# Learned estimates of DFT results for known or invented materials (not calculations)

Ba2Sr2BeO5 (space group Cmcm) by ML-r2SCAN -> shear modulus 42 GPa
IO(100) slab (space group P42/mmc) by ML-r2SCAN -> E_surf 0.1 J m⁻²
HfTe2–ML WSSe (Se side down) interface by ML-r²SCAN+rVV10 with HSE06 band edges (remark: this method failed a lab check) -> ΦBn 1.5 eV
marcasite-type CrSb2(110) slab by ML-r2SCAN -> H2O adsorption energy (r2SCAN) -0.5 eV
HgBeSe2 (space group Pna21), Li at the Be position (Li(Be)) by ML-r²SCAN with HSE06 band edges (remark: further charges may be stable) -> E(0/-) - E_VBM 0.1 eV
Ti2CBi (space group Pmmn) by ML-PBEsol -> E_f -0.6 eV/atom
LiYbTi8BiSb3 (space group P21/m) by ML-r²SCAN, quasi-harmonic to first order -> direction-averaged linear expansion coefficient αL(300 K) computed with the r2SCAN functional 11 ppm/°C
Nd2BiCl2(0001) slab (space group P-3m1) by ML-r²SCAN+rVV10 -> workfunction 3.4 eV
Ta2Si contact on SiGe (110) by ML-r²SCAN with HSE06 band edges (remark: this method failed a lab check) -> ΦBn 0.6 eV
Ni3Rh4Pt2 (space group C2/m) by ML-r2SCAN -> E_f 0.0 eV/atom
ZnAlON (space group P-1) by ML-HSE06 -> high-frequency dielectric constant 3.9
amorphous Zr58Mg15Hf14La13 oxide by ML-r2SCAN (remark: a learned potential made the glass) -> DC dielectric constant 22
amorphous Si14As39Se22S25 (at.%) by an ML model of a learned potential -> density (d) 3.2 g/cm³
Mg4TiPd5 (space group P4/mmm) by ML-r2SCAN -> estimated E_gap 0.0 eV
junction between KNbO3 and BiSc0.25In0.75O3 (substrate: SrTiO3(001)) by an ML model of a dielectric-dependent hybrid + spin-orbit coupling (remark: this method failed a lab check) -> valence band offset (KNbO3 relative to BiSc0.25In0.75O3) -0.9 eV
K15Rb10Os3Pd2O30 (space group R3) by ML-r²SCAN+U -> shear modulus 16 GPa